Estimates, from a fitted model

Columns: ML-estimated bulk modulus [GPa]; ML-estimated room-temperature thermal conductivity [W/mK]
Be2SnSe4 = 46 3.3
As4PH4IO6 = 19 1.6
Cr3Te3.9Se0.1 = 44 1.7
Hf4Ga24 = 80 21
VSb (vanadium monoantimonide) = 80 9
S0.1O0.9 = 6.7 2.1
CsBSiO4 = 65 3.3
TbCo4P12 = 160 8
SiTi4 = 120 13
ZrPS = 120 6.9
CaMn3Cd3TeO9 = 120 1.6
NiMoSi = 230 9
LaGaFe2Sn7 = 78 7.6
GeN2Sr (Pna2_1, No. 33) = 120 6.9
Mo4Sb3 = 120 12
Li2PdCl6 = 23 1.9
YCoSn = 90 2.8
Co(BrO3)2 (P2_1, No. 4) = 23 2.4
Ru0.93Co0.07O2 = 270 19
Li4HfCd2Sn3 = 54 5.3
Mg2.99Y0.01Sb1.63Bi0.37 = 42 1.3
Pt0.49Zr1.51O4 = 200 4.7
SrDy2Ga2O7 = 160 2.9
SrF = 43 28